Estimates from a network trained on simulations for known or invented materials (not simulated directly):

With ML-r2SCAN+rVV10, we obtain for Immm Nb3B4(001) deposited on Cmcm FeAl6(111) (remark: this method failed a lab check) an interface separation energy of 3.8 J/m².

Calculations on Pm-3m Pd3Sn(100) deposited on R-3m RbSmO2(10-14) with ML-r2SCAN+rVV10 (remark: this method failed a lab check) yield an interface separation energy of 1.1 J/m².

With ML-r2SCAN+rVV10, we obtain for Fd-3m MgAl2O4(100) deposited on Pa-3 SrN2O6(100) (remark: this method failed a lab check) an interface separation energy of 1.5 J/m².

With ML-r2SCAN+rVV10, we obtain for R32 Ni3Se2(01-12) deposited on P6/mmm BaAg5(11-21) (remark: this method failed a lab check) an interface separation energy of 1.6 J/m².

With ML-r2SCAN+rVV10, we obtain for Pa-3 MgSe2(100) deposited on P63/mmc WSe2(0001) (remark: this method failed a lab check) an interface separation energy of 0.3 J/m².

With ML-r2SCAN+rVV10, we obtain for Pm-3n Mo3Ga(111) on I4/mmm TiAl3(001) (remark: this method failed a lab check) an interface separation energy of 4.5 J/m².

With ML-r2SCAN+rVV10, we obtain for P63/mmc NbSe2(0001) deposited on Cmcm Sr2Ta2O7(010) (remark: this method failed a lab check) an interface separation energy of 0.4 J/m².

With ML-r2SCAN+rVV10, we obtain for P63/mmc Hf(10-11) on P21/c LaVO4(011) (remark: this method failed a lab check) an interface separation energy of 2.5 J/m².